Properties predicted by machine learning for possibly hypothetical materials (not first-principles results)

We ran ML-r2SCAN+rVV10 on a-Zr-Sr-Al-La-O-N (cation ratio Zr:Sr:Al:La = 77:11:9:3, N/(N+O) = 0.38) (remark: a learned potential made the glass) and found that its ΔE_form is -2.8 eV/atom.

When amorphous Co–Ti–Zr alloy (35 at.% Co, 33 at.% Ti and 32 at.% Zr) is calculated with ML-r2SCAN meta-GGA (remark: a learned potential made the glass), the ΔE_form is -0.1 eV/atom.